Neural-network predictions for known or invented materials (not calculations)

Calculations on SrNiGe6 [P4/mmm] with ML-DFT (r2SCAN) yield a bulk elastic modulus of 74 GPa.
With ML-DFT (r2SCAN), we obtain for Ag₃Ir/ZrO₂ (remark: a learned potential made the glass) a work of separation W_sep without relaxation of 0.59 J m⁻².
With ML-HSE06+D3, we obtain for BiH₂₀N₈O₁₂P₃Si₄ [P1] a predicted E_gap of 5.33 eV.
Calculations on the (Mg_Ti + Ti_Mg) defect complex in MgOTi₄ [C2/c] (charge: 0) with ML-DFT (r2SCAN) yield a close anti-site pair energy of 0.94 eV.